Crystal, Symmetry, Case, Theory, Result
BaGe4O9, "P-6c2, no. 188", at 300 K, ML-r2SCAN, isotopically pure κ_ph 3 W/(m K)
AlGeSe3, "R-3, no. 148", temperature: 300, ML-r2SCAN+rVV10, "isotope-pure κ_ph at T = 300 K, averaged over directions (BTE, r2SCAN) 7 W/(m K)"
GaFe2BiO6, "C2/c, no. 15", at 300 K, ML-r2SCAN+U, isotopically pure κ_ph 2.8 W/(m K)
gamma-Mg2SiO4, -, -, ML-r2SCAN, "isotope-pure κ_ph at T = 300 K, averaged over directions (BTE, r2SCAN) 35 W/(m K)"